# Neural-network predictions for materials that may not exist

compound	space group	system	functional	remark	result
cubic Ba2TmNbO6	Fm-3m	point defect F_O, in the growth limit that most favours this defect	ML-r2SCAN with HSE06 band edges	further charges may be stable	energy of defect formation with the Fermi level at the gap centre -0.9 eV
orthorhombic MgAu2HfO4	Pbcn	point defect H_O	an ML model of the study of a defect (r2SCAN, against HSE06's band edges, with one trapped carrier's self-interaction removed)	further charges may be stable	ΔE_f of the defect at midgap under optimal growth conditions for its formation 3.3 eV
tetragonal BaHfN2	P4/nmm	point defect V_N, in the growth limit that most favours this defect	ML-r2SCAN with HSE06 band edges	further charges may be stable	energy of defect formation with the Fermi level at the gap centre 0.1 eV
tetragonal Cd2GeSiP4	I-4	point defect V_Cd, in the growth limit that most favours this defect	ML-r2SCAN with HSE06 band edges	further charges may be stable	energy of defect formation with the Fermi level at the gap centre 1.5 eV
Ca2SiSe4	Pnma	interstitial Cu, in the growth that favours it most	ML-r2SCAN+rVV10 with HSE06 band edges	further charges may be stable	energy of defect formation with the Fermi level at the gap centre 1.0 eV
cubic Cs2PdF6	Fm-3m	point defect V_F, in the growth limit that most favours this defect	ML-r2SCAN with HSE06 band edges	further charges may be stable	energy of defect formation with the Fermi level at the gap centre 0.6 eV
hexagonal Li2MgTi3O8	P63mc	point defect Ni_i	an ML model of the study of a defect (r2SCAN, against HSE06's band edges)	further charges may be stable	ΔE_f of the defect at midgap under optimal growth conditions for its formation -1.1 eV
monoclinic Ca3La2N4	C2/m	point defect V_N, in the growth limit that most favours this defect	ML-r2SCAN with HSE06 band edges	further charges may be stable	energy of defect formation with the Fermi level at the gap centre -0.7 eV